Estimates from a network trained on simulations for known or invented materials:

YHf2In3SiSnO14 in I4mm, No. 107; ML-HSE; estimated band gap 3.3 eV